These calculated values have been blurred a little, so none is exact

Compound & System & Theory & Remark & Position of the +8/+6 level above the VBM [eV] \\
\hline
monoclinic ZrO2 & C_O-C_O pair & approximate HSE06 & C_O–C_O(+8) has rearranged away from the named sites; C_O–C_O(+8) may not be converged; C_O–C_O(+6) may not be converged; a level of C_O–C_O may be missing & 1.17 \\